Rough figures, taken from calculations and perturbed at random

| compound | case | theory | remark | ε(-3/-4) referenced to the valence band edge [eV] |
|---|---|---|---|---|
| α-Al2O3 | nearest-neighbor pair of substitutional Ti on the Al sublattice and a C_Al substitution | approximate HSE06 | C_Al–Ti_Al(-3) has rearranged away from the named sites; C_Al–Ti_Al(-4) has rearranged away from the named sites; the host may rearrange around C_Al–Ti_Al(-4) | 6.65 |